crystal	method	remark	conduction-edge offset (ErPO4 relative to GaN) [eV]
film of a-ErPO4 on GaN	ML-r²SCAN with hybrid band edges	a learned potential made the glass; this method failed a lab check; 4f levels left out	3.55